Estimates from a network trained on simulations for known or invented materials (not simulated directly)

* RaCdO$_2$ (#63), Rb$_{Ra}$ center, growth conditions giving the lowest defect formation energy: ML-r²SCAN with HSE06 band edges (remark: further charges may be stable) formation energy for E$_F$ in the middle of the band gap 0.35 eV